Machine-learning estimates, not calculations

- monoclinic gallium(III) oxide, (Mg(Ga) + W(Ga)) complex: ML-predicted HSE06 binding energy (positive if they attract) (Mg_Ga(-1) + W_Ga(0) → Mg_Ga–W_Ga(-1)) 0.03 eV
- 3C-silicon carbide (F-43m), interstitial P (Pᵢ) diffusion, triply positive: estimated r2SCAN migration barrier 2.48 eV
- cadmium telluride, vacancy-mediated Br diffusion on the Te sublattice, singly positive: surrogate r2SCAN migration barrier 1.58 eV
- polar orthorhombic hafnia (Pca2₁), interstitial S (Sᵢ) diffusion, net charge 0: ML-predicted r2SCAN migration barrier 0.92 eV
- c-indium(III) oxide, (Mo(In) + Beᵢ) complex: ML-HSE06 binding energy (positive if they attract) (Mo_In(+1) + Be_i(+2) → Mo_In–Be_i(+3)) -0.71 eV
- BN (F-43m), Ca on B's site next to Sc on B's site: estimated HSE06 (remark: shallow levels aren't counted) transition level above valence band (0/-1) 1.58 eV
- α-quartz SiO2 (P3221), Y on Si's site next to Y on Si's site: ML-predicted HSE06 (remark: shallow levels aren't counted) transition level above valence band (-1/-2) 3.65 eV
- wurtzite GaN (P63mc), Ba on Ga's site next to interstitial Ga: ML-estimated HSE06 binding energy (positive if they attract) (Ba_Ga(-1) + Ga_i(+3) → Ba_Ga–Ga_i(+2)) 2.81 eV
- germanium, (Au(Ge) + In(Ge)) complex: ML-estimated HSE06 (remark: shallow levels aren't counted) transition level above valence band (0/-1) 0.16 eV
- ZrO2 (P42/nmc), W migration by the interstitial mechanism, tetragonal, charge +6: ML-estimated HSE06 migration barrier 2.67 eV
- 2H-molybdenum disulphide (P6₃/mmc), (Ta(Mo) + Coᵢ) complex: estimated HSE06 binding energy (positive if they attract) (Ta_Mo(-1) + Co_i(+1) → Ta_Mo–Co_i(0)) 0.51 eV
- aluminum nitride, (C(N) + Na(Al)) complex: ML-estimated HSE06 binding energy (positive if they attract) (Fermi level at the conduction band's bottom) -1.64 eV